# Output of a DFT surrogate for known or invented materials (not simulated directly)

ML-r2SCAN run on melt-quenched amorphous Te69As25In6 (remark: a learned potential made the glass) finished: static dielectric constant = 29.3